# Surrogate-model predictions for possibly hypothetical materials (not simulated directly)

- monoclinic CoPdSe₃ in #11: ML-r2SCAN+rVV10 compression modulus 69 GPa
- a-Ca₀.₆Hf₀.₄O₁.₄ in contact with ML WS₂: ML-r2SCAN with hybrid band edges (remark: a learned potential made the glass; this method failed a lab check) barrier height for electrons going from WS₂ to Ca₀.₆Hf₀.₄O₁.₄ 3.11 eV
- Bi2GaSnTe6 in P3m1, (0001) surface: ML-r2SCAN+rVV10 E_vac − EF 5.14 eV
- largely disordered LaPb on top of a-HfSiO₄: ML-r²SCAN (remark: a learned potential made the glass) W_sep (unrelaxed) 2.17 J/m^2
- orthorhombic Rh₃K₂S₄(012) surface in #69: ML-r2SCAN+rVV10 surface energy 0.55 J/m^2
- P4/mmm PdHg(111) on Fm-3m MgO(100), fit 2: ML-r2SCAN+rVV10 with HSE06 band edges (remark: this method failed a lab check) n-type barrier height 3.82 eV
- BAs(001) contacted by ScAu: ML-r²SCAN specific interface energy γi 0.12 J/m^2
- InGaAs (In content 68.75%)/Al₀.₈₁₂₅Ga₀.₁₈₇₅As₀.₃₇₅Sb₀.₆₂₅, (001) orientation, at the in-plane lattice constant of In₀.₅Ga₀.₅As: ML-HSE06 with spin–orbit coupling (remark: this method failed a lab check) barrier height for electrons going from In₀.₆₈₇₅Ga₀.₃₁₂₅As to Al₀.₈₁₂₅Ga₀.₁₈₇₅As₀.₃₇₅Sb₀.₆₂₅ 1.04 eV
- monoclinic NbLuO₄ in #15: ML-HSE static dielectric constant κ 20.0
- trigonal Si₂Ru₃Sn in #164: ML-r2SCAN+rVV10 predicted band gap 0.00 eV
- amorphous Ti0.7Ta0.3O1.56N0.39 on monolayer MoTe2: ML-r2SCAN with hybrid band edges (remark: a learned potential made the glass; this method failed a lab check) barrier height for electrons going from MoTe₂ to Ti₀.₇Ta₀.₃O₁.₅₆N₀.₃₉ -0.07 eV
- cubic Cr₂MgO₄(100) surface in #227: an ML model of the study of adsorption in HSE06+D4 (starting from r2SCAN's structures) adsorption energy E_ads of CO calculated using HSE06 with the D4 dispersion correction -0.73 eV